Rough figures, taken from calculations and perturbed at random

According to approximate HSE06, the nearest-neighbour configuration of Cl occupying one O site and the Hf-on-Al substitution in α-Al2O3 (remark: Cl_O–Hf_Al(0) has rearranged away from the named sites; the host may rearrange around Cl_O–Hf_Al(0); the host may rearrange around Cl_O–Hf_Al(-2)) has a transition level above valence band (0/-2) of 7.73 eV.

According to approximate HSE06, F at an O site beside an Al atom occupying a Hf site in polar orthorhombic HfO2 has a E_B (neutral) of 5.15 eV.

According to approximate HSE06, tungsten replacing an indium atom paired with a zinc atom occupying a gallium site in InGaZnO4 (P2/m) (an ordered alloy) has a binding energy with pair and constituents neutral of 3.41 eV.

At the approximate HSE06 level, boron in place of one silicon atom beside an aluminum atom occupying a silicon site in hafnon, HfSiO4 (remark: Al_Si–B_Si can rearrange into a lower defect) shows an equilibrium binding energy at the conduction band's bottom of -0.29 eV.

At the approximate r2SCAN level, Hf migration by the interstitial mechanism in Si (Fd-3m) (diamond-cubic, charge 0, unpaired electrons: 2) (remark: If the spin changes on the way, to 0 unpaired electrons, the barrier in HSE06 could be as low as 2.17 eV) shows an activation energy for migration (in all three dimensions) of 1.83 eV.

At the approximate HSE06 level, the nearest-neighbour configuration of one P atom in place of a host Si atom and the F_i defect in 4H-SiC (P63mc) shows a binding energy of the neutral pair of 3.81 eV.

According to approximate HSE06, Ga in place of one Al atom next to the Al vacancy in wurtzite AlN (remark: Ga_Al–v_Al can rearrange into a lower defect) has a ε(-1/-2) − E_V of 2.68 eV.

According to approximate HSE06, a complex of La on the Zr site and Si at a Hf site in HfZrO4 (Pc) (an ordered alloy) has a location of ε(0/-1) above the valence band edge of 0.75 eV.

According to approximate HSE06, a nearest-neighbor pair of substitutional F on the O sublattice and substitutional Ca on the Zr sublattice in m-ZrO2 (remark: the host may rearrange around Ca_Zr–F_O(+1); the host may rearrange around Ca_Zr(0)) has a reaction energy gain for Ca_Zr(0) + F_O(+1) → Ca_Zr–F_O(+1) of 1.01 eV.

According to approximate HSE06, a vacancy left by a missing Al atom next to Si substituting for Al in rhombohedral LaAlO3 (remark: the host may rearrange around Si_Al–v_Al(+2); the host may rearrange around v_Al(+1)) has a binding energy of the +2 complex of 0.02 eV.

According to approximate HSE06, C substituting for O beside a C atom occupying an O site in bixbyite In2O3 (remark: C_O–C_O(+8) is lower with its parts further apart; C_O–C_O(+8) may not be converged; the host may rearrange around C_O(+4); a level of C_O–C_O may be missing) has a binding energy (positive if they attract) (C_O(+4) + C_O(+4) → C_O–C_O(+8)) of -4.63 eV.

According to approximate HSE06, interstitial F next to interstitial F in diamond-cubic Ge (Fd-3m) has a binding energy, neutral complex from neutral partners of 0.91 eV.

At the approximate r2SCAN level, S atom at an interstitial site, q = 0 in β-Ga2O3 shows a kinetic barrier to long-range diffusion (along [0 1 0]) of 0.19 eV.

According to approximate HSE06, the N_P-N_P pair in zinc-blende InP has a binding energy, neutral complex from neutral partners of -0.22 eV.

At the approximate HSE06 level, nitrogen in place of one carbon atom paired with a N_C substitution in C (Fd-3m) shows a binding energy, neutral complex from neutral partners of 4.31 eV.